Machine-learning estimates, not calculations

Calculations on the complex formed by In-site Hf and an interstitial vanadium atom in cubic indium phosphide (F-43m, #216) with ML-estimated hybrid DFT (HSE06) yield a pair binding energy for (Hf_In-vanadiumᵢ)• from Hf_In• + vanadiumᵢ× (> 0 is attractive) of 0.22 eV.
With estimated hybrid DFT (HSE06), we obtain for the complex formed by Si-site Fe and Si-site Ga in 4H-silicon carbide (P6₃mc, #186) a pair binding energy for (Fe_Si-Ga_Si)′′ from Fe_Si′ + Ga_Si′ (> 0 is attractive) of -0.47 eV.
Calculations on the complex formed by Zn-site Li and an interstitial F atom in zinc-blende ZnSe with surrogate hybrid DFT (HSE06) (remark: shallow levels aren't counted) yield an E(0/-) - E_VBM of 0.62 eV.
Calculations on the complex formed by Al-site Fe and an interstitial Fe atom in zinc-blende aluminum arsenide with estimated hybrid DFT (HSE06) yield a pair binding energy for Fermi level in the middle of the gap (> 0 is attractive) of 0.9 eV.
With ML-predicted hybrid DFT (HSE06), we obtain for the complex formed by Al-site Ba and Al-site Sc in corundum (alumina) (remark: shallow levels aren't counted) an E(0/-) - E_VBM of 1.68 eV.
Calculations on the complex formed by Zr-site Ba and Zr-site Sb in HZO (Pc, #7) (an ordered alloy) with ML-estimated hybrid DFT (HSE06) yield a pair binding energy for (Ba_Zr-Sb_Zr)′ from Ba_Zr′′ + Sb_Zr• (> 0 is attractive) of 0.57 eV.
With ML-predicted hybrid DFT (HSE06), we obtain for migration of the Ta interstitial in orthorhombic yttrium fluoride (q=+5) a migration barrier of 2.49 eV.
Calculations on Au on C's site next to interstitial Cl in C (Fd-3m) with surrogate hybrid DFT (HSE06) yield a pair binding energy for (Au_C-Clᵢ)× from Au_C′ + Clᵢ• (> 0 is attractive) of 3.77 eV.
With estimated DFT (r2SCAN), we obtain for diffusion of the B_Ni-Vac_Ni complex in orthorhombic nickel monosilicide a migration barrier of 2.02 eV.
Calculations on the complex formed by Hf-site Be and an interstitial N atom in monoclinic hafnium oxide with surrogate hybrid DFT (HSE06) yield a pair binding energy for (Be_Hf-Nᵢ)′′′ from Be_Hf′′ + Nᵢ′ (> 0 is attractive) of 0.3 eV.
With ML-estimated hybrid DFT (HSE06), we obtain for the complex formed by Si-site Cd and Si-site Sb in beta-silicon nitride a pair binding energy for Fermi level in the middle of the gap (> 0 is attractive) of 1.2 eV.
With ML-predicted hybrid DFT (HSE06), we obtain for the complex formed by Ti-site Ca and O-site Te in anatase titanium dioxide (remark: shallow levels aren't counted) an E(0/2-) - E_VBM of 2.31 eV.
Calculations on the complex formed by In-site B and In-site Si in bixbyite indium oxide with ML-predicted hybrid DFT (HSE06) yield a pair binding energy for (B_In-Si_In)•• from B_In• + Si_In• (> 0 is attractive) of 0.66 eV.
With surrogate DFT (r2SCAN), we obtain for P migration by the vacancy mechanism in CoSi2 (Fm-3m) (fluorite-type, on Co's site, paired with a vacancy of Co) a migration barrier of 2.9 eV.
Calculations on Zr on Mg's site next to a vacancy of Mg in MgO (Fm-3m) with estimated hybrid DFT (HSE06) yield a pair binding energy for neutral pair from neutral constituents (> 0 is attractive) of 10.49 eV.
Calculations on the complex formed by an interstitial Cu atom and a Si interstitial in silicon-I with ML-estimated hybrid DFT (HSE06) yield a pair binding energy for neutral pair from neutral constituents (> 0 is attractive) of 1.43 eV.